Machine-learning estimates, not calculations

| formula | functional | remark | work of interfacial separation [J/m^2] |
|---|---|---|---|
| Pm-3m PrHg(110) on Fm-3m PbSe(110) | estimated r2SCAN+rVV10 | this method failed a lab check: work of separation | 1.32 |
| β-Co(110)/tetragonal Ta₂Se(001) | estimated r2SCAN+rVV10 | - | 1.29 |
| 3C-Ag(110)/tetragonal Ba₃TiS₅(001) | estimated r2SCAN+rVV10 | this method failed a lab check: work of separation | 0.83 |
| cubic HfW₂(110)/orthorhombic Zr₂Se(100) | estimated r2SCAN+rVV10 | - | 2.88 |